## monoclinic Hf₁₀Ti₄N₁₅(2 2 1̄) surface (C2/m)
ML-r²SCAN results
WF: 2.30 eV

## Mo(110) on top of PbWO₄(101)
ML-r²SCAN+rVV10 with HSE06 band edges results
n-type Schottky barrier: 1.41 eV

## Fe6CuAg2Pd7 (P63/m)
ML-r²SCAN results
intraband plasma frequency: 5.17 eV

## YRh/ZnO(0001̄) interface
ML-r²SCAN results
interface energy per unit area: -2.78 J/m²

## amorphous Al80Si20 oxynitride with 20% N
ML-r²SCAN+rVV10 results
remark: a learned potential made the glass
energy of formation: -2.75 eV atom⁻¹

## Sc5Pb3 on Si(001)
ML-r²SCAN results
interface energy per unit area: 0.16 J/m²

## film of WSe₂(0001) on BaB₂O₄(112̄0)
ML-r²SCAN+rVV10 results
remark: this method failed a lab check
ideal work of separation (W_sep): 0.33 J/m²

## crystalline Nb₃Re/a-SiO₂ interface
ML-r²SCAN results
remark: a learned potential made the glass; this method failed a lab check
Φm,eff: 4.00 eV

## amorphous Zn₅₁.₂O₄₃.₉N₄.₉
ML-r²SCAN+rVV10 results
remark: a learned potential made the glass
mass density: 5.45 g/cm3

## tetragonal BeB₂O₄ (I4/m)
ML-r²SCAN+U results
predicted band gap Eg: 7.60 eV

## rhombohedral Rb₂TiTeO₆ (R3)
ML-r²SCAN+rVV10 results
effective mass of electrons: 1.02 m₀

## Hg0.125Mg0.875Se/In0.5Ga0.5As on GaAs(001)
ML-HSE06 + spin-orbit coupling results
remark: this method failed a lab check
CBM of In₀.₅Ga₀.₅As relative to Hg₀.₁₂₅Mg₀.₈₇₅Se: -0.43 eV